Predictions of a model fitted to DFT for known or invented materials:

Task: estimate the ML-DFT-r2SCAN result for a neutral vanadium vacancy in VNi (P6₃/mmc) (V-rich conditions).
Answer: energy of formation 2.53 eV

Q: What does ML-DFT-r2SCAN give for a neutral N vacancy in Ti₁₂V₂CN₉ (P6̄2m) (N-rich conditions)?
A: The energy of formation is 3.29 eV.

Task: estimate the ML-DFT-r2SCAN result for a neutral Co vacancy in CoB4 (Pnnm) (Co-rich).
Answer: energy of formation 1.69 eV

Task: estimate the ML-DFT-r2SCAN result for a neutral Ni vacancy in NiZr₃S₆ (P3̄1c) (Ni-rich conditions).
Answer: energy of formation 0.18 eV

Q: What does ML-DFT-r2SCAN give for a neutral Hf vacancy in HfVSi (I4/mmm) (Hf-rich conditions)?
A: The energy of formation is 4.80 eV.

Q: What does ML-r²SCAN+rVV10 give for a neutral N vacancy in LiSCN (Pnma) (N-rich conditions)?
A: The energy of formation is 2.92 eV.

Task: estimate the ML-DFT-r2SCAN result for a neutral Sb vacancy in InGaSb₂ (Pmc2₁) (Sb-rich conditions).
Answer: energy of formation 2.30 eV

Q: What does ML-r²SCAN+rVV10 give for a neutral Te vacancy in Sn₅Te₄ (P3m1) (Te-rich conditions)?
A: The energy of formation is 1.80 eV.

Task: estimate the ML-DFT-r2SCAN result for a neutral C vacancy in Sc4Ta3C7 (R-3m) (C-rich).
Answer: energy of formation -0.17 eV

Q: What does ML-DFT-r2SCAN give for a neutral O vacancy in Ga₂SiO₃ (P3̄1m) (O-rich conditions)?
A: The energy of formation is 5.28 eV.

Q: What does ML-DFT-r2SCAN give for a neutral Ga vacancy in Ga₂Fe₉Rh₂C₄ (P6̄) (Ga-rich conditions)?
A: The energy of formation is 1.46 eV.

Q: What does ML-DFT-r2SCAN give for a neutral N vacancy in Mn₄ZrSi₃N₈ (P1) (N-rich conditions)?
A: The energy of formation is 2.84 eV.

Q: What does ML-r²SCAN+rVV10 give for a neutral Hg vacancy in Zn₉Hg₃Ge₂Te₁₄ (Cm) (Hg-rich conditions)?
A: The energy of formation is 0.45 eV.

Q: What does ML-DFT-r2SCAN give for a neutral P vacancy in Ca₂PIr₃Ge₄ (I4̄) (P-rich conditions)?
A: The energy of formation is 1.88 eV.

Task: estimate the ML-DFT-r2SCAN result for a neutral Zn vacancy in CeZn₂ (Fd3̄m) (Zn-rich conditions).
Answer: energy of formation 1.41 eV

Q: What does ML-DFT-r2SCAN give for a neutral Ta vacancy in Ra₂GaTaO₆ (Fm3̄m) (Ta-rich conditions)?
A: The energy of formation is 15.82 eV.

Q: What does ML-DFT-r2SCAN give for a neutral O vacancy in Pb4Al6O13 (I-43m) (O-rich)?
A: The energy of formation is 5.22 eV.

Q: What does ML-DFT-r2SCAN give for a neutral B vacancy in BeB₂O₄ (P2₁/m) (B-rich conditions)?
A: The energy of formation is 10.49 eV.

Q: What does ML-DFT-r2SCAN give for a neutral Dy vacancy in PbFCl-type DyOCl (Dy-rich conditions)?
A: The energy of formation is 14.15 eV.

Task: estimate the ML-DFT-r2SCAN result for a neutral S vacancy in La₃NiBS₇ (P6₃) (S-rich conditions).
Answer: energy of formation 2.72 eV

Q: What does ML-DFT-r2SCAN give for a neutral Sb vacancy in Y₃RuSb₄ (Pbcm) (Sb-rich conditions)?
A: The energy of formation is 1.94 eV.

Q: What does ML-r²SCAN+rVV10 give for a neutral Se vacancy in KBaCaYSe₄ (P2/m) (Se-rich conditions)?
A: The energy of formation is 4.95 eV.

Q: What does ML-r²SCAN+U give for a neutral Sr vacancy in Sr9AlCo2CuNi2O18 (P-1) (Sr-rich)?
A: The energy of formation is 8.17 eV.

Q: What does ML-DFT-r2SCAN give for a neutral O vacancy in Na3LiTa3VO12 (Pm) (O-rich)?
A: The energy of formation is 3.63 eV.

Q: What does ML-DFT-r2SCAN give for a neutral Rh vacancy in Hf6Rh7Al16 (Fm-3m) (Rh-rich)?
A: The energy of formation is 3.02 eV.

Q: What does ML-DFT-r2SCAN give for a neutral P vacancy in CrIrP (Pnma) (P-rich)?
A: The energy of formation is 3.20 eV.

Task: estimate the ML-DFT-r2SCAN result for a neutral Sc vacancy in CsScO₂ (P2₁/m) (Sc-rich conditions).
Answer: energy of formation 12.21 eV

Task: estimate the ML-DFT-r2SCAN result for a neutral Nb vacancy in NbCrN (Pnma) (Nb-rich conditions).
Answer: energy of formation 2.93 eV

Q: What does ML-DFT-r2SCAN give for a neutral Cu vacancy in Cu2HgSnTe4 (I-42m) (Cu-rich)?
A: The energy of formation is 0.21 eV.

Q: What does ML-DFT-r2SCAN give for a neutral Rh vacancy in LaIrRh (P6̄2m) (Rh-rich conditions)?
A: The energy of formation is 1.17 eV.

Q: What does ML-DFT-r2SCAN give for a neutral O vacancy in CuBeAlO₃ (R3̄) (O-rich conditions)?
A: The energy of formation is 5.94 eV.

Q: What does ML-DFT-r2SCAN give for a neutral Al vacancy in Al₄AuIn₃ (P4/mmm) (Al-rich conditions)?
A: The energy of formation is -0.02 eV.